Throughout this document, values are a machine-learned model's estimates of what the named functional would produce, not calculations or measurements. Some random noise has been added.

With the ML-r2SCAN functional, the segregation energy per dopant atom for an extra Zn atom between lattice sites placed at the CoSi2-on-Si(110) interface (remark: an idealized interface) works out to -1.8 eV.
We consider the Na_i defect at the buried interface of Sc0.9Si0.1O1.55-covered Ge(001) (remark: an idealized interface; a learned potential made the glass), for which the ML-r2SCAN minimum segregation energy (interface minus semiconductor interior, at the most favourable site) is -4.0 eV.
The bulk-to-interface segregation energy obtained with ML-r2SCAN for the PdGa5/Si(110) interface with the O interstitial (remark: an idealized interface) is -0.21 eV.
In this work, the interfacial dopant segregation energy for B at an interstitial site at the buried interface of Sc0.9Al0.1O1.5-covered Si(001) (remark: an idealized interface; a learned potential made the glass) at the ML-r2SCAN level is -1.09 eV.
